Learned estimates of DFT results for materials that may not exist.

a-SiO2/a-HfO2 (oxide layer: 75% Tb + 25% P)
functional: ML-r²SCAN
remark: a learned potential made the glass; this method failed a lab check; the HfO2 is largely crystalline
ΔVth: -0.359 V

a-SiO2/a-HfO2 (oxide layer: 50% Ce + 50% P)
functional: ML-r²SCAN
remark: a learned potential made the glass; this method failed a lab check; the HfO2 is largely crystalline
ΔVth: -0.584 V

a-SiO2/a-HfO2 (oxide layer: 75% Ta + 25% V)
functional: ML-r²SCAN
remark: a learned potential made the glass; this method failed a lab check; the HfO2 is largely crystalline
ΔVth: -0.285 V

a-SiO2/a-HfO2 (oxide layer: 75% Ba + 25% Tc)
functional: ML-r²SCAN
remark: a learned potential made the glass; this method failed a lab check; the HfO2 is largely crystalline
ΔVth: -1.055 V

amorphous SiO2/HfO2 with an oxide layer of 50% Sn and 50% Yb
functional: ML-r²SCAN
remark: a learned potential made the glass; this method failed a lab check; the HfO2 is largely crystalline
ΔVth: -0.111 V

a-SiO2/a-HfO2 (oxide layer: 50% Sc + 50% V)
functional: ML-r²SCAN
remark: a learned potential made the glass; this method failed a lab check; the HfO2 is largely crystalline
ΔVth: -0.157 V

a-SiO2/a-HfO2 (oxide layer: 50% Be + 50% W)
functional: ML-r²SCAN
remark: a learned potential made the glass; this method failed a lab check; the HfO2 is largely crystalline
ΔVth: 0.010 V

amorphous SiO2/HfO2 with an oxide layer of 50% Gd and 50% Ga
functional: ML-r²SCAN
remark: a learned potential made the glass; this method failed a lab check; the HfO2 is largely crystalline
ΔVth: -0.210 V

a-SiO2/a-HfO2 (oxide layer: 75% Ta + 25% Pb)
functional: ML-r²SCAN
remark: a learned potential made the glass; this method failed a lab check; the HfO2 is largely crystalline
ΔVth: -0.377 V

a-SiO2/a-HfO2 (oxide layer: 75% Tl + 25% Th)
functional: ML-r²SCAN
remark: a learned potential made the glass; this method failed a lab check; the HfO2 is largely crystalline
ΔVth: -0.961 V

amorphous SiO2–HfO2 dielectric stack whose Pm–Sr–O interlayer contains 10.9×10¹⁴ cations per square centimetre (50% Pm and 50% Sr)
functional: ML-r²SCAN
remark: a learned potential made the glass; this method failed a lab check; the HfO2 is largely crystalline
ΔVth: -0.912 V

a-SiO2/a-HfO2 (oxide layer: 75% Ti + 25% In)
functional: ML-r²SCAN
remark: a learned potential made the glass; this method failed a lab check; the HfO2 is largely crystalline
ΔVth: -0.088 V

a-SiO2/a-HfO2 (oxide layer: 50% Ta + 50% Tm)
functional: ML-r²SCAN
remark: a learned potential made the glass; this method failed a lab check; the HfO2 is largely crystalline
ΔVth: -0.083 V

amorphous SiO2/HfO2 with an oxide layer of 50% Ce and 50% La
functional: ML-r²SCAN
remark: a learned potential made the glass; this method failed a lab check; the HfO2 is largely crystalline
ΔVth: -0.541 V

a-SiO2/a-HfO2 (oxide layer: 50% Mg + 50% Pa)
functional: ML-r²SCAN
remark: a learned potential made the glass; this method failed a lab check; the HfO2 is largely crystalline
ΔVth: -0.192 V

a-SiO2/a-HfO2 interface with GeO_x interlayer (Ge dose 10.9×10¹⁴ cm⁻²)
functional: ML-r²SCAN
remark: a learned potential made the glass; this method failed a lab check; the HfO2 is largely crystalline
ΔVth: -0.060 V